Estimated by a model fitted to DFT

Formula, Functional, Remark, Work of separation [J/m²]
Pt3Si(10-1) on an AlSb(110) substrate, ML-r2SCAN+rVV10, this method failed a lab check: work of separation, 2